crystal; symmetry; system; method; result
SiGeB; I4/m; (120) surface; ML-r2SCAN; adsorption energy of H by r2SCAN -0.67 eV
Ti4Al4Co3Ge3B4; I-4; (120) surface; ML-RPBE; adsorption energy of H by RPBE -0.64 eV
Mg2InSn2Pd; P4/m; (210) surface; ML-r2SCAN; adsorption energy of O by r2SCAN -0.95 eV
Ni2N; C2/c; (010) surface; ML-RPBE; adsorption energy of O by RPBE 0.99 eV